Machine-learning estimates for possibly hypothetical materials.

[ML-HSE06 with spin-orbit coupling where it matters, averaged at 300 K, over all directions] Ag2MgSiTe4 (space group I-4): HSE06 mean hole effective mass m_h* = 0.56 m0
[ML-r2SCAN+rVV10] Cs3Bi2I6Cl3 (space group No. 164): effective mass of holes = 1.15 m0